README: all listed values are machine-learned estimates of what the stated method would give and should not be cited as calculations or measurements. Some random noise has been added.

If you need the relaxed separation work for the Os(0001)-on-Fe2P-type Pd2Si(11-21) interface carrying Cl at 3.8 atoms per nm² (remark: this method has passed no lab check, and failed one on pairs that react), ML-predicted r2SCAN+rVV10 gives about 1.84 J/m².
We report the ML-predicted HSE06 association energy (energy released on pairing, with all species neutral) for a defect pair in 3C-SiC with Zr at an interstitial site next to one Al atom in place of a host Si atom as about 4.5 eV.
We consider the Zn(0001)/W2C(101) (ζ-Fe2N structure) boundary decorated with O at 12.9 atoms per nm² (remark: not checked against measurements), for which the ML-predicted r2SCAN film-substrate work of separation (including relaxation, with the impurity remaining on the surface where it is more stable) is about 0.6 J/m².
If ML-predicted r2SCAN is used for an overlayer of NiAl(110) on Y-ended aluminium diboride-type YB2(11-21) with 0.58 ML of H at the buried interface (remark: not checked against measurements), the resulting relaxed separation work is 0.83 J/m².
Next is the nearest-neighbour configuration of a single S atom replacing Ge and the S_Ge substitutional defect in germanium, where ML-predicted HSE06 puts the binding energy (drop in energy from two distant neutral defects to one neutral pair) at 2.2 eV.
What does ML-predicted HSE06 give for the defect-defect binding energy of the first-neighbour pair formed by interstitial F and a single Be atom replacing Zr in zircon, ZrSiO4 (remark: all defects neutral)? 2.52 eV.
The value we adopt for the ML-predicted HSE06 neutral-pair binding energy of the nearest-neighbour configuration of one Ni atom in place of a host In atom and the Bi-on-P substitution in zinc-blende InP is about 0.7 eV.
For a system consisting of Ag occupying one La site paired with the V_Al defect at nearest-neighbour distance in LaAlO3 (R-3c), the ML-predicted HSE06 defect-pair binding energy (all species neutral, positive for attraction) is -1.6 eV.
Going by ML-predicted r2SCAN, the segregation energy (final minus initial energy as the dopant leaves the semiconductor interior for the best interface site) for a substitutional In atom at the Si(111) face beneath a layer of Pt2Ga3 (relaxed from COD 7221119) (remark: an idealized interface) should be about -1.69 eV.
The ML-predicted HSE06 neutral-pair binding energy (positive when the pair is more stable than its separate neutral parts) for an extra Mo atom between lattice sites directly beside an interstitial F atom in diamond is 4.3 eV.
Within the ML-predicted r2SCAN approximation, the work of separation (relaxed, with the impurity staying on whichever surface gives the lower energy) for the Cu(111)/NiSi(011) (MnP structure) stack with 3.8e14 atoms/cm² of Cl between the layers (remark: not checked against measurements) takes the value 0.5 J/m².
The pair dissociation energy (energy needed to split the neutral pair into isolated neutral defects) for monolayer MoTe2 with an extra Ta atom on the monolayer sitting right next to As on the Mo sublattice, according to ML-predicted HSE06, is 2.9 eV.
Method: ML-predicted HSE06; property: pair binding energy (energy of the isolated neutral defects minus that of the neutral pair); structure: the Ga_Si substitutional defect and an extra Sc atom between lattice sites on neighbouring sites in Si; value: about 1.7 eV.
In the ML-predicted HSE06 description of the 1NN complex of a substitutional Ba atom with C on a host lattice site in silicon (remark: all defects neutral), the defect-defect binding energy is 1.8 eV.
